Surrogate-model predictions

## cubic strontium oxide (100) covered by tetragonal titanium trialuminide (101)
surrogate r²SCAN+rVV10 results
remark: this method failed a lab check: work of separation
interface separation energy: 1.53 J m⁻²

## zinc-blende boron nitride (110) covered by trigonal zirconium disulfide (0001)
surrogate r²SCAN+rVV10 results
interface separation energy: 0.3 J m⁻²

## monoclinic bismuth dioxide (100) covered by trigonal silicon nitride (10-10)
surrogate r²SCAN+rVV10 results
interface separation energy: 1.9 J m⁻²

## Pnnm Pd2B(010) on Fm-3m GeTe(100)
surrogate r²SCAN+rVV10 results
remark: this method failed a lab check: work of separation
interface separation energy: 1.46 J m⁻²

## orthorhombic RuGa<sub>2</sub>(111) covered by cubic Ca<sub>3</sub>SnO(100)
surrogate r²SCAN+rVV10 results
interface separation energy: 1.48 J m⁻²

## orthorhombic titanium digermanide (111) covered by tetragonal tantalum dioxide (100)
surrogate r²SCAN+rVV10 results
interface separation energy: 1.23 J m⁻²

## P4/mmm FePt(001) on P4mm BaTiO3(110)
surrogate r²SCAN+rVV10 results
remark: this method failed a lab check: work of separation
interface separation energy: 1.48 J m⁻²

## tetragonal trinickel phosphide (101) covered by face-centered cubic palladium(100)
surrogate r²SCAN+rVV10 results
interface separation energy: 3.62 J m⁻²